# Machine-learning estimates for possibly hypothetical materials

We ran ML-r2SCAN+rVV10 on a Cu(001) coating on Al-terminated Ti₂AlC(0001) (211 MAX structure) (remark: this method failed a lab check) and found that its interfacial cleavage energy is 3.42 J/m2.
We ran ML-r2SCAN+rVV10 on an Ir(001) coating on HfC(001) (rock salt structure) (remark: this method failed a lab check) and found that its interfacial cleavage energy is 3.89 J/m2.
We ran ML-r2SCAN+rVV10 on an Os(0001) coating on SrO-terminated SrTiO₃(001) (cubic perovskite structure) (remark: this method failed a lab check) and found that its interfacial cleavage energy is 0.82 J/m2.
We ran ML-r2SCAN+rVV10 on a Co(0001) coating on VSi₂(112̄1) (C40 structure) (remark: this method failed a lab check) and found that its interfacial cleavage energy is 4.02 J/m2.